Estimates from a network trained on simulations for materials that may not exist (not first-principles results):

Within ML-DFT-r2SCAN, SrCo3Si2 (Imma) is found to have an estimated band-gap energy of 0.0 eV.

a SrV gate electrode on amorphous ZrO2 was studied in ML-DFT-r2SCAN (remark: a learned potential made the glass), where its work of separation W_sep without relaxation equals 3.1 J m-2.

triclinic InLuYK3P4 (P1) was studied in ML-r2SCAN+rVV10, where its incompressibility equals 34 GPa.

Within ML-DFT-r2SCAN, tetragonal In6Ca2BaO12 (P-421m) (temperature: 300) is found to have an isotopically pure average lattice thermal conductivity at 300 K (r2SCAN, BTE) of 3 W/mK.

orthorhombic Ti2ZrGe (Cmcm) was studied in ML-r2SCAN+rVV10, where its G-modulus equals 73 GPa.

Within ML-DFT-r2SCAN, a-SiO2/a-HfO2 (oxide layer: 75% Ta + 25% In) (remark: a learned potential made the glass; this method failed a lab check; the HfO2 is largely crystalline) is found to have a ΔVT of -0.16 V.

Within ML-HSE06 + spin-orbit coupling, the In0.75Ga0.25As0.9375P0.0625/In0.0625Ga0.9375As0.125Sb0.875 heterojunction, pseudomorphic on CdSe0.75Te0.25(110) (remark: this method failed a lab check) is found to have a CBM of the second layer relative to the first layer of 0.7 eV.

a Bi3Co gate electrode on amorphous SiO2 was studied in ML-DFT-r2SCAN (remark: a learned potential made the glass), where its work of separation W_sep without relaxation equals 0.0 J m-2.

a-SiO2/a-HfO2 (oxide layer: 50% Ca + 50% Ta) was studied in ML-DFT-r2SCAN (remark: a learned potential made the glass; this method failed a lab check; the HfO2 is largely crystalline), where its ΔVT equals -0.47 V.

Within ML-r2SCAN+rVV10, rhombohedral SnSc2Lu2At2Cl6 (R-3m) is found to have an average electron effective mass of 1.4 m_e.

Within ML-DFT-r2SCAN, CuZrSbO5 (Cmc21) is found to have an estimated band-gap energy of 0.2 eV.

Within ML-r2SCAN, quasi-harmonic to first order, orthorhombic Ti3ZrN4 (Cmmm) is found to have a r²SCAN orientation-averaged coefficient of linear thermal expansion at 300 K of 8 10⁻⁶/K.